Surrogate-model predictions for known or invented materials:

## Ga4Ge (space group Imma, No. 74)
ML-r2SCAN results
predicted Eg: 0.0 eV